Estimated by a model fitted to DFT

{"formula": "InGaZnO4", "sg": "P2/m", "case": "vacancy of Ga next to a vacancy of Ga, an ordered alloy", "xc": "ML-HSE", "remark": "shallow levels aren't counted", "E(3-/2-) - E_VBM [eV]": 1.99}
{"formula": "wurtzite BeO", "sg": "P6₃mc", "case": "Ge_Be-Cuᵢ pair", "xc": "ML-HSE", "remark": "shallow levels aren't counted", "E(-/+) - E_VBM [eV]": 6.85}